Machine-learning estimates, not calculations

Calculations on R-3m KBiS2(10-14) on R-3c AlF3(10-14) with ML-predicted r2SCAN+rVV10 yield an ideal work of separation of 0.51 J m⁻².